Machine-learning estimates, not calculations

4H-SiC, In occupying one Si site next to a vacant C site by ML-estimated HSE06 -> pair binding energy (In_Si(-1) + v_C(+1) → In_Si–v_C(0)) 2.35 eV
monoclinic ZrO2 (space group P21/c), Li on Zr's site next to W on Zr's site by estimated HSE06 -> equilibrium binding energy at the host's own trapped hole's level -0.19 eV
cubic BN, complex of the In-on-B substitution and a single In atom replacing B at nearest-neighbour separation by estimated HSE06 -> binding energy for In_B(0) + In_B(0) → In_B–In_B(0) -0.49 eV
β-Ga2O3, N_O substitution beside a B_Ga substitution by ML-HSE06 -> binding energy for all-neutral constituents 0.2 eV
wurtzite GaN (space group P63mc), substitutional Cl on the N site immediately neighbouring the Al-on-Ga substitution by ML-estimated HSE06 -> charge-conserving binding energy for Al_Ga(0) + Cl_N(0) → Al_Ga–Cl_N(0) 0.15 eV
β-Si3N4, magnesium on the silicon site beside carbon replacing a nitrogen atom by surrogate HSE06 -> binding energy (attraction positive) for C_N(+1) + Mg_Si(-1) → C_N–Mg_Si(0) 1.28 eV
alpha-SnO (space group P4/nmm), nearest-neighbour pair of the Cr interstitial and an interstitial Cr atom by ML-estimated HSE06 -> charge-conserving binding energy for Cr_i(0) + Cr_i(+1) → Cr_i–Cr_i(+1) 0.88 eV
wurtzite AlN, nearest-neighbour pair of one Fe atom in place of a host Al atom and Te substituting for N by surrogate HSE06 -> reaction energy gain for Fe_Al(+1) + Te_N(+2) → Fe_Al–Te_N(+3) 0.75 eV
rutile GeO2, Y_Ge-Ni_i pair by ML-estimated HSE06 -> neutral binding energy 3.2 eV
quartz (SiO2) (space group P3221), C_O-V_Si pair by ML-predicted HSE06 -> binding energy (attraction positive) for C_O(0) + v_Si(0) → C_O–v_Si(0) 6.77 eV
germanium, Be_Ge-V_Ge complex by estimated HSE06 -> E_B (neutral) 0.85 eV
HfZrO4 (space group Pc), C on Zr's site next to interstitial Co, an ordered alloy by ML-predicted HSE06 -> Fermi-level-dependent binding energy at the conduction band's bottom 2.28 eV
B1 MgO, Nb on Mg's site next to interstitial Mg by ML-predicted HSE06 -> stabilization energy of the pair in Nb_Mg(+1) + Mg_i(+2) → Nb_Mg–Mg_i(+3) -0.63 eV
monoclinic HfO2 (space group P21/c), 1NN complex of Li at an interstitial site with the K interstitial by surrogate HSE06 -> binding energy (positive if they attract) (K_i(+1) + Li_i(+1) → K_i–Li_i(+2)) -0.08 eV
C (space group Fd-3m), K_i interstitial beside substitutional O on the C sublattice by ML-predicted HSE06 -> binding energy at E_F = the valence band's top -0.18 eV
cubic CeO2, first-neighbour pair formed by one Ga atom in place of a host Ce atom and one Hf atom in place of a host Ce atom by ML-estimated HSE06 -> defect-pair binding energy for Ga_Ce(-1) + Hf_Ce(0) → Ga_Ce–Hf_Ce(-1) 0.28 eV